Estimated by a model fitted to DFT

Task: estimate the ML-estimated HSE06 hybrid DFT result for a B–Re defect pair (B_Hf–Re_Hf) in monoclinic HfO2 (P21/c, no. 14) (remark: shallow levels aren't counted).
Answer: (−1/−2) charge transition level above the VBM 4.86 eV

Task: estimate the surrogate HSE06 hybrid DFT result for a Mg–Li defect pair (Mg_Zr–Li_i) in monoclinic ZrO2.
Answer: pair binding energy (positive = bound) for Mg_Zr^{0} + Li_i^{+1} ⇌ (Mg_Zr–Li_i)^{+1} 0.53 eV

Q: What does surrogate HSE06 hybrid DFT give for Fe on Ga's site next to interstitial Mn in wurtzite GaN (P63mc) (remark: shallow levels aren't counted)?
A: The (+2/+1) charge transition level above the VBM is 1.36 eV.

Q: What does surrogate HSE06 hybrid DFT give for a F–Ni defect pair (F_C–Ni_i) in 4H-SiC?
A: The pair binding energy (positive = bound) for F_C^{+1} + Ni_i^{+1} ⇌ (F_C–Ni_i)^{+2} is 1.18 eV.

Task: estimate the surrogate HSE06 hybrid DFT result for a vacancy–C defect pair (v_Si–C_i) in diamond cubic Si (Fd-3m, no. 227).
Answer: pair binding energy (positive = bound) for Fermi level at the conduction band minimum 2.72 eV

Q: What does estimated HSE06 hybrid DFT give for Hf on Ga's site next to Mo on Ga's site in β-Ga2O3 (C2/m)?
A: The pair binding energy (positive = bound) for neutral pair from neutral constituents is 0.07 eV.

Q: What does ML-estimated HSE06 hybrid DFT give for a Be–Ni defect pair (Be_W–Ni_i) in 2H-WSe2 (remark: shallow levels aren't counted)?
A: The (−1/−2) charge transition level above the VBM is 0.83 eV.

Q: What does ML-estimated HSE06 hybrid DFT give for an Y–O defect pair (Y_Si–O_i) in α-quartz SiO2?
A: The pair binding energy (positive = bound) for Y_Si^{0} + O_i^{+1} ⇌ (Y_Si–O_i)^{+1} is 2.17 eV.